Surrogate-model predictions

Formula & Functional & Remark & Work of separation [J/m²] \\
\hline
Fm-3m Co2MnGa(110) on Fddd TiSi2(001) & surrogate r2SCAN+rVV10 & - & 4.06 \\
rhombohedral PdCoO2(0001)/CsCl-type PrHg(110) & surrogate r2SCAN+rVV10 & - & 4.3 \\
Pt(001)/rock salt-structured TiC(001) interface & surrogate r2SCAN+rVV10 & this method has passed no lab check, and failed one on pairs that react & 3.38 \\
hexagonal Ti5Si3(10-10)/ZrSi2-type HfGe2(001) & surrogate r2SCAN+rVV10 & - & 3.71 \\
fcc Th(110)/skutterudite IrAs3(110) & surrogate r2SCAN+rVV10 & this method failed a lab check: work of separation & 3.7 \\
bcc Ta(110)/cubic Mo3Ge(111) & surrogate r2SCAN+rVV10 & - & 4.66 \\
hexagonal Tc(0001)/bcc Mo(111) & surrogate r2SCAN+rVV10 & - & 4.6 \\
cubic Tl2PtCl6(110)/fluorite CaF2(110) & surrogate r2SCAN+rVV10 & - & 0.22 \\
hexagonal MoC(10-10)/bcc Nb(110) & surrogate r2SCAN+rVV10 & - & 6.46 \\
AlB2-type ThNi2(0001)/bcc Na(100) & surrogate r2SCAN+rVV10 & - & 1.56 \\
Pm-3m Ni3Ge(110) on P-3m1 PtS2(0001) & surrogate r2SCAN+rVV10 & this method failed a lab check: work of separation & 2.18 \\
hexagonal Mo2GaC(10-12)/tetragonal GeO2(110) & surrogate r2SCAN+rVV10 & this method failed a lab check: work of separation & 1.61 \\